Rough figures, taken from calculations and perturbed at random.

What does approximate r2SCAN meta-GGA give for the energy barrier for three-dimensional migration of migration of the In_Mo–V_Mo pair in bcc molybdenum? about 2.17 eV.
Estimated energy barrier for three-dimensional migration for migration of the S_As–V_As pair in zinc-blende boron monoarsenide (neutral charge state) (remark: In r2SCAN the search met a form with two or more host atoms on other elements' sites, 4.0 eV under the path's top; The program warned of excitonic_instability at the lowest form or on the highest hop, so an electronic state may not be the lowest; At the highest saddle the closed shell isn't the lowest electronic state) (approximate r2SCAN meta-GGA): about 6.46 eV.
Next is migration of the F_O–V_O pair in bixbyite yttrium sesquioxide (1+ charge state), where approximate r2SCAN meta-GGA puts the energy barrier for three-dimensional migration at 1.9 eV.
Entry for interstitial helium (He_i) diffusion in zinc-blende boron nitride (neutral charge state): approximate r2SCAN meta-GGA energy barrier for three-dimensional migration = about 2.7 eV.
Evaluating the energy barrier for three-dimensional migration for interstitial germanium (Ge_i) diffusion in fluorite-type calcium difluoride (2+ charge state) (remark: r2SCAN's barrier changed by -0.34 eV from the smaller supercell to the larger, so it may not be converged in the cell's size) with approximate r2SCAN meta-GGA gives about 1.85 eV.
